Properties predicted by machine learning for real and hypothetical materials (not simulated directly)

Fe2Co4Pt3 in C2/m; ML-r2SCAN meta-GGA; Drude plasma energy ħΩ_p: 5.25 eV
glassy BC:H (7 at.% B, 75 at.% C and 18 at.% H, 2.886 g/cm3); ML-r²SCAN+rVV10 (remark: a learned potential made the glass); E-modulus: 595 GPa